Rough figures, taken from calculations and perturbed at random

{"formula": "Si", "case": "substitutional Al dopant next to C in an interstitial position", "xc": "approximate DFT-HSE06", "remark": "Al_Si–C_i can rearrange into a lower defect", "E(0/1-) - E_VBM [eV]": 1.06}
{"formula": "monoclinic HfO2", "case": "In at the Hf position next to Sn at the Hf position", "xc": "approximate DFT-HSE06", "E_bind (isolated defects minus complex) for In_{Hf}^{1-} + Sn_{Hf}^{2-} → (In_{Hf}–Sn_{Hf})^{3-} [eV]": -0.24}
{"formula": "alpha-Al2O3", "case": "C at the Al position next to La at the Al position", "xc": "approximate DFT-HSE06", "remark": "C_Al–La_Al(-3) has rearranged away from the named sites; the host may rearrange around C_Al(-3)", "E_bind (isolated defects minus complex) for C_{Al}^{3-} + La_{Al}^{0} → (C_{Al}–La_{Al})^{3-} [eV]": 1.17}
{"formula": "monoclinic ZrO2", "case": "Ge at the Zr position next to N at the O position", "xc": "approximate DFT-HSE06", "remark": "Ge_Zr–N_O(+5) has rearranged away from the named sites", "E_CBM - E(5+/4+) [eV]": 4.57}
{"formula": "4H-SiC", "sg": "P63mc", "case": "Al on Si's site next to a vacancy of C", "xc": "approximate DFT-HSE06", "E_bind (isolated defects minus complex) for Fermi level at the valence band maximum [eV]": 1.67}
{"formula": "ZnSe", "case": "selenium–zinc divacancy", "xc": "approximate DFT-HSE06", "E(1+/0) - E_VBM [eV]": 1.05}
{"formula": "ZnO", "case": "Al at the Zn position next to Na at the Zn position", "xc": "approximate DFT-HSE06", "remark": "a level of Na_Zn may be missing", "E_bind (isolated defects minus complex) for Fermi level at the conduction band minimum [eV]": 0.53}
{"formula": "rhombohedral LaAlO3", "sg": "R-3c, rhombohedral", "case": "Hf at the Al position next to N at the O position", "xc": "approximate DFT-HSE06", "E_bind (isolated defects minus complex) for neutral defects [eV]": 3.61}